- Si(110) covered by TeO3(01-12): ML-r2SCAN+rVV10 with HSE06 band edges valence offset (film less substrate) -2.6 eV
- Th3N4(0001) covered by Te(10-10): ML-r2SCAN+rVV10 with HSE06 band edges valence offset (film less substrate) 0.5 eV
- NiCl2(0001) covered by NaCl(100): ML-r2SCAN+rVV10 with HSE06 band edges valence offset (film less substrate) 0.6 eV
- trigonal SiO2(01-11) covered by SrHfO3(001): ML-r2SCAN+rVV10 with HSE06 band edges valence offset (film less substrate) 1.3 eV
- Bi2Te2Se(0001) covered by CaSO4(010): ML-r2SCAN+rVV10 with HSE06 band edges valence offset (film less substrate) -3.3 eV
- WS2(0001) covered by RbH(100): ML-r2SCAN+rVV10 with HSE06 band edges valence offset (film less substrate) 0.6 eV
- CuInSe2(101) covered by NaCl(110), coincidence cell 2: ML-r2SCAN+rVV10 with HSE06 band edges valence offset (film less substrate) -3.2 eV
- I41/a CaMoO4(101) on Cmc21 Bi2SiO5(110), fit 2: ML-r2SCAN+rVV10 with HSE06 band edges valence offset (film less substrate) -1.1 eV
- Bi2Te3(0001) covered by Ba3P4(110): ML-r2SCAN+rVV10 with HSE06 band edges valence offset (film less substrate) 0.6 eV
- InGaZnTe4(11-20) (R3m) covered by Sb2S3(100): ML-r2SCAN+rVV10 with HSE06 band edges valence offset (film less substrate) -0.9 eV
- orthorhombic SrBr2(101) covered by K2PtCl6(111): ML-r2SCAN+rVV10 with HSE06 band edges valence offset (film less substrate) -0.5 eV
- Ba2ZnSb2(110) covered by ZnSiO3(110), coincidence cell 2: ML-r2SCAN+rVV10 with HSE06 band edges valence offset (film less substrate) -4.4 eV
- GaPO4(0001) covered by CaSO4(100), coincidence cell 2: ML-r2SCAN+rVV10 with HSE06 band edges valence offset (film less substrate) 0.3 eV
- orthorhombic CsPbBr3(010) covered by rhombohedral GeTe(11-20): ML-r2SCAN+rVV10 with HSE06 band edges valence offset (film less substrate) 1.0 eV
- SrH2(100) covered by Y2SiO5(10-1): ML-r2SCAN+rVV10 with HSE06 band edges valence offset (film less substrate) -2.1 eV
- Al4C3(0001) covered by B(01-12): ML-r2SCAN+rVV10 with HSE06 band edges valence offset (film less substrate) 1.1 eV